Calculated results with some random noise added

With approximate hybrid DFT (HSE06), we obtain for Zn on Ga's site next to Zn on Ga's site in InGaZnO4 in P2/m (an ordered alloy) a (2−/−) thermodynamic transition level above the valence band edge of 0.74 eV.